Machine-learning estimates, not calculations

FeCo (110) [Pm-3m] covered by YRh2 (110) [Fd-3m] / ML-predicted r2SCAN+rVV10 / work of separation 3.47 J/m²
YSi2 (11-20) [P6/mmm] covered by Mo3Ga (110) [Pm-3n] / ML-predicted r2SCAN+rVV10 / work of separation 3.94 J/m²
SrF2 (111) [Fm-3m] covered by SrTl (110) [Pm-3m] / ML-predicted r2SCAN+rVV10 (remark: this method failed a lab check: work of separation) / work of separation 0.51 J/m²
P-3m1 Ni2In3(01-11) on Pm-3m NbIr3(110) / ML-predicted r2SCAN+rVV10 / work of separation 3.56 J/m²
Pnnm CrB4(101) on Pm-3m TmMg(100) / ML-predicted r2SCAN+rVV10 / work of separation 3.99 J/m²
ZrTe2 (0001) [P-3m1] covered by Be (0001) [P6_3/mmc] / ML-predicted r2SCAN+rVV10 / work of separation 0.39 J/m²
NaInSe2 (10-14) [R-3m] covered by Ni3Ge (110) [Pm-3m] / ML-predicted r2SCAN+rVV10 (remark: this method failed a lab check: work of separation) / work of separation 1.83 J/m²
Bi2OS2 (001) [P4/nmm] covered by Ir (100) [Fm-3m] / ML-predicted r2SCAN+rVV10 (remark: this method failed a lab check: work of separation) / work of separation 2.28 J/m²
BaSnO3 (110) [Pm-3m] covered by Mo2N (101) [I4_1/amd] / ML-predicted r2SCAN+rVV10 (remark: this method failed a lab check: work of separation) / work of separation 2.94 J/m²
BiGaO3 (001) [Pcca] covered by Ta5Si3 (101) [I4/mcm] / ML-predicted r2SCAN+rVV10 (remark: this method failed a lab check: work of separation) / work of separation 2.23 J/m²
Pm-3m HoHg(110) on R-3c Al2O3(01-12) / ML-predicted r2SCAN+rVV10 (remark: this method failed a lab check: work of separation) / work of separation 1.68 J/m²
Cmcm ZrSi2(001) on P-6m2 WC(10-11) / ML-predicted r2SCAN+rVV10 / work of separation 3.56 J/m²
P-3m1 Li2CeP2(0001) on P-3m1 La2O2S(0001) / ML-predicted r2SCAN+rVV10 / work of separation 1.37 J/m²
MoSi2 (001) [I4/mmm] covered by Ir3Ge7 (100) [Im-3m] / ML-predicted r2SCAN+rVV10 / work of separation 2.33 J/m²
LaAsTe (101) [Pnma] covered by Co2MnGa (100) [Fm-3m] / ML-predicted r2SCAN+rVV10 (remark: this method failed a lab check: work of separation) / work of separation 1.83 J/m²
Pm-3m RbCaF3(100) on R-3m RbLaS2(10-14) / ML-predicted r2SCAN+rVV10 / work of separation 0.84 J/m²
SrZnO2 (001) [Pnma] covered by Sn (110) [I4_1/amd] / ML-predicted r2SCAN+rVV10 (remark: this method failed a lab check: work of separation) / work of separation 0.99 J/m²
Rh (111) [Fm-3m] covered by HfIr3 (111) [Pm-3m] / ML-predicted r2SCAN+rVV10 / work of separation 6.05 J/m²
Pna21 ZnSiN2(010) on P2/c GdTaO4(001) / ML-predicted r2SCAN+rVV10 / work of separation 2.59 J/m²
BaHI (001) [P4/nmm] covered by W5Si3 (100) [I4/mcm] / ML-predicted r2SCAN+rVV10 (remark: this method failed a lab check: work of separation) / work of separation 0.64 J/m²
Cu (100) [Fm-3m] covered by Nb5Te4 (100) [I4/m] / ML-predicted r2SCAN+rVV10 / work of separation 0.91 J/m²
ThTe (110) [Pm-3m] covered by CoSn2 (100) [I4/mcm] / ML-predicted r2SCAN+rVV10 / work of separation 1.68 J/m²
SrCO3 (100) [Pnma] covered by CaF2 (111) [Fm-3m] / ML-predicted r2SCAN+rVV10 / work of separation 0.54 J/m²
Pnnm Pd2B(010) on P63mc ZnO(11-20) / ML-predicted r2SCAN+rVV10 (remark: this method failed a lab check: work of separation) / work of separation 1.34 J/m²
ScTaO4 (110) [P2/c] covered by HfC (100) [Fm-3m] / ML-predicted r2SCAN+rVV10 (remark: this method failed a lab check: work of separation) / work of separation 1.41 J/m²
GaP (110) [F-43m] covered by RuAs2 (001) [Pnnm] / ML-predicted r2SCAN+rVV10 / work of separation 1.73 J/m²
Ba2PCl (0001) [R-3m] covered by Ta2Ni (101) [I4/mcm] / ML-predicted r2SCAN+rVV10 (remark: this method failed a lab check: work of separation) / work of separation 0.83 J/m²
Ti3O (10-11) [P-31c] covered by Pt (111) [Fm-3m] / ML-predicted r2SCAN+rVV10 / work of separation 5.94 J/m²
I4/mmm Pt2Si(100) on P42/mnm TaO2(101) / ML-predicted r2SCAN+rVV10 / work of separation 2.12 J/m²
R-3c TeO3(01-12) on Pca21 ZrO2(100) / ML-predicted r2SCAN+rVV10 / work of separation 2.6 J/m²
Fm-3m YH2(110) on Pm-3m TbMg(110) / ML-predicted r2SCAN+rVV10 / work of separation 1.81 J/m²
MoTe2 (0001) [P6_3/mmc] covered by K2Pt (111) [Fm-3m] / ML-predicted r2SCAN+rVV10 / work of separation 0.33 J/m²